According to ML-r²SCAN, Ti6C5N (P-1) has an electron-phonon resistivity at 300 K of 14.4 uOhm cm.
At the ML-r²SCAN level, LuTh7Ag14 (P-3m1, trigonal) shows an electron-phonon resistivity at 300 K of 59 uOhm cm.
According to ML-r²SCAN, TiBeGe (P-6m2, hexagonal) has an electron-phonon resistivity at 300 K of 17.9 uOhm cm.
According to ML-r²SCAN, MgCo2Ni3Sb5 (P4/mmm, tetragonal) has an electron-phonon resistivity at 300 K of 26.2 uOhm cm.
At the ML-r²SCAN level, La3Mg7Pb4 (Immm, orthorhombic) shows an electron-phonon resistivity at 300 K of 70 uOhm cm.
At the ML-PBEsol with spin–orbit coupling level, Mg4AuCu (I422) shows an electron-phonon resistivity at 300 K of 8.5 uOhm cm.
At the ML-r²SCAN level, Lu4Te3 (R-3m, rhombohedral) shows an electron-phonon resistivity at 300 K of 87 uOhm cm.
At the ML-r²SCAN level, Hf7TaB8 (P2_1/m, monoclinic) shows an electron-phonon resistivity at 300 K of 23.6 uOhm cm.
According to ML-PBEsol with spin–orbit coupling, Hf2Sc3NbIr5Rh10 (P4/mmm, tetragonal) has an electron-phonon resistivity at 300 K of 13.0 uOhm cm.
At the ML-r²SCAN level, LuHg2Pd7Pt4 (Cmcm, orthorhombic) shows an electron-phonon resistivity at 300 K of 19.7 uOhm cm.
At the ML-r²SCAN level, Ba2Ir4In13 (Cmc2_1, orthorhombic) shows an electron-phonon resistivity at 300 K of 63 uOhm cm.
At the ML-r²SCAN level, ZrAs (R-3) shows an electron-phonon resistivity at 300 K of 41.5 uOhm cm.
According to ML-PBEsol with spin–orbit coupling, Fe3Cu3Bi5Pd5 (P-6m2) has an electron-phonon resistivity at 300 K of 45.3 uOhm cm.
At the ML-GGA-PBEsol level, NiTe2IrPd2Pt4 (I4mm, tetragonal) shows an electron-phonon resistivity at 300 K of 23.1 uOhm cm.
According to ML-r²SCAN, La3Tm2Mn24Ga6 (P4) has an electron-phonon resistivity at 300 K of 169 uOhm cm.
According to ML-r²SCAN, La2LuSiSe2 (P3m1, trigonal) has an electron-phonon resistivity at 300 K of 29.7 uOhm cm.
At the ML-r²SCAN level, Ba5Ta8Te9 (Cmmm, orthorhombic) shows an electron-phonon resistivity at 300 K of 128 uOhm cm.
According to ML-r²SCAN, Sc4Ti9Ni3 (R-3m, rhombohedral) has an electron-phonon resistivity at 300 K of 179 uOhm cm.
At the ML-GGA-PBEsol level, PrY2 (Imma, orthorhombic) shows an electron-phonon resistivity at 300 K of 99 uOhm cm.
According to ML-r²SCAN, LaRh2 (Fd-3m, cubic) has an electron-phonon resistivity at 300 K of 27.5 uOhm cm.
At the ML-PBEsol with spin–orbit coupling level, LaOsIn5 (P4/mmm, tetragonal) shows an electron-phonon resistivity at 300 K of 23.4 uOhm cm.
At the ML-r²SCAN level, LiMn3Zn12Ni16 (P312) shows an electron-phonon resistivity at 300 K of 9.8 uOhm cm.
According to ML-GGA-PBEsol, Zr10MnBi5 (I422) has an electron-phonon resistivity at 300 K of 118 uOhm cm.
At the ML-GGA-PBEsol level, CaCuAl (Pnma, orthorhombic) shows an electron-phonon resistivity at 300 K of 21.4 uOhm cm.